{"compound": "Sc16InSi7S32", "space_group": "P-43m, no. 215", "system": "(111) slab", "method": "ML-r2SCAN", "E_surf [J m-2]": 0.51}
{"compound": "ordered SnTe0.25Se0.75", "space_group": "Pm-3m, no. 221", "system": "(211) slab", "method": "ML-r2SCAN+rVV10", "E_surf [J m-2]": 0.33}
{"compound": "Fr2FeCl5", "space_group": "C2/m, no. 12", "system": "(001) slab", "method": "ML-r2SCAN", "E_surf [J m-2]": 0.09}
{"compound": "ordered Sr0.5Ca0.5F2", "space_group": "Cmc2_1, no. 36", "system": "(010) slab", "method": "ML-r2SCAN+rVV10", "E_surf [J m-2]": 0.55}